Machine-learning estimates, not calculations

Pnnm OsSb2(101) on P-31m Li2ZrF6(10-10) was studied in ML-estimated r2SCAN+rVV10, where its work of separation equals 0.38 J/m². an Y$_4$C$_5$(010)/RbHoO$_2$(10$\bar{1}$4) stack was studied in ML-estimated r2SCAN+rVV10 (remark: this method failed a lab check: work of separation), where its work of separation equals 1.5 J/m². Within ML-estimated r2SCAN+rVV10, Im-3m Nb(100) on P4/mmm MnIr(101) is found to have a work of separation of 4.22 J/m². Within ML-estimated r2SCAN+rVV10, an IrSi(011)/ScB$_2$(11$\bar{2}$0) stack is found to have a work of separation of 4.78 J/m². a PrOCl(001)/ZnAl$_2$O$_4$(100) stack was studied in ML-estimated r2SCAN+rVV10, where its work of separation equals 1.5 J/m². Within ML-estimated r2SCAN+rVV10, a ScNi$_2$(111)/NbIr(100) stack is found to have a work of separation of 4.58 J/m². Within ML-estimated r2SCAN+rVV10, P4/mmm FePt(001) on I41/a BaWO4(001) (remark: this method failed a lab check: work of separation) is found to have a work of separation of 1.17 J/m². a LiPd(10$\bar{1}$1)/Mo$_2$GaC(10$\bar{1}$2) stack was studied in ML-estimated r2SCAN+rVV10, where its work of separation equals 2.54 J/m². a Mo(100)/WB(112) stack was studied in ML-estimated r2SCAN+rVV10, where its work of separation equals 5.55 J/m². I4/mmm ZrAl3(001) on P21/c MoO2(010) was studied in ML-estimated r2SCAN+rVV10, where its work of separation equals 2.54 J/m². a LuRh$_2$(111)/RuTe$_2$(111) stack was studied in ML-estimated r2SCAN+rVV10 (remark: this method failed a lab check: work of separation), where its work of separation equals 2.86 J/m². P63/mmc Nb2AlC(0001) on P-31m Ta2N(0001) was studied in ML-estimated r2SCAN+rVV10, where its work of separation equals 6.09 J/m². a NiSb(10$\bar{1}$1)/tetragonal BaTiO$_3$(100) stack was studied in ML-estimated r2SCAN+rVV10 (remark: this method failed a lab check: work of separation), where its work of separation equals 1.53 J/m². a LaMg$_3$(111)/CaCl$_2$(110) stack was studied in ML-estimated r2SCAN+rVV10 (remark: this method failed a lab check: work of separation), where its work of separation equals 0.55 J/m². Ir(111) on VSi2(11−21) (C40 structure) was studied in ML-estimated r2SCAN+rVV10 (remark: this method has passed no lab check, and failed one on pairs that react), where its work of separation equals 4.86 J/m². a VNi$_3$(101)/ZnAl$_2$Te$_4$(100) stack was studied in ML-estimated r2SCAN+rVV10 (remark: this method failed a lab check: work of separation), where its work of separation equals 2.22 J/m².